Machine-learning estimates, not calculations

Cc Cu2SiS3(010) on I-42m Ag2BaGeS4(110) was studied in ML-estimated r2SCAN+rVV10, where its work of separation equals 0.64 J/m². Within ML-estimated r2SCAN+rVV10, hexagonal YCu5(0001)/hexagonal perovskite Ba5Ta4O15(0001) (remark: this method failed a lab check: work of separation) is found to have a work of separation of 0.95 J/m². Within ML-estimated r2SCAN+rVV10, orthorhombic BaPd(010)/rhombohedral Ba3W2O9(11-20) (remark: this method failed a lab check: work of separation) is found to have a work of separation of 0.7 J/m². cubic TiN(100)/orthorhombic LaRh(010) was studied in ML-estimated r2SCAN+rVV10, where its work of separation equals 1.21 J/m². Within ML-estimated r2SCAN+rVV10, hexagonal Cd(10-10)/ZrSi2-type HfGe2(010) is found to have a work of separation of 1.79 J/m². orthorhombic Co2Si(101)/orthorhombic Nb3B4(001) was studied in ML-estimated r2SCAN+rVV10, where its work of separation equals 5.02 J/m². hexagonal Nb3S4(10-10)/CsCl-type TlCl(110) was studied in ML-estimated r2SCAN+rVV10 (remark: this method failed a lab check: work of separation), where its work of separation equals 1.14 J/m². Within ML-estimated r2SCAN+rVV10, hexagonal Zr(10-11)/FeB-type ZrGe(110) is found to have a work of separation of 2.99 J/m². tetragonal CuAu(001)/tetragonal AlInAs2(112) [zincblende (110)] was studied in ML-estimated r2SCAN+rVV10 (remark: this method failed a lab check: work of separation), where its work of separation equals 1.87 J/m². Within ML-estimated r2SCAN+rVV10, cubic BaMoO3(110)/tetragonal ZnGeAs2(110) (remark: this method failed a lab check: work of separation) is found to have a work of separation of 1.1 J/m². trigonal Ta2C(0001)/A15 Nb3Au(110) was studied in ML-estimated r2SCAN+rVV10, where its work of separation equals 4.96 J/m². R-3m PtCoO2(0001) on Fm-3m RbF(100) was studied in ML-estimated r2SCAN+rVV10 (remark: this method failed a lab check: work of separation), where its work of separation equals 0.83 J/m². CuZn(110) on Pd-ended PdCoO2(0001) (delafossite structure) was studied in ML-estimated r2SCAN+rVV10 (remark: this method has passed no lab check, and failed one on pairs that react), where its work of separation equals 4.26 J/m². Within ML-estimated r2SCAN+rVV10, orthorhombic SrRuO3(100)/hexagonal GaN(11-20) (remark: this method failed a lab check: work of separation) is found to have a work of separation of 1.16 J/m². hexagonal C(0001)/hexagonal LaGa2(10-12) was studied in ML-estimated r2SCAN+rVV10, where its work of separation equals 0.76 J/m². Within ML-estimated r2SCAN+rVV10, Y(0001) on Si-terminated RuSi(111) (caesium chloride structure) (remark: this method has passed no lab check, and failed one on pairs that react) is found to have a work of separation of 3.55 J/m².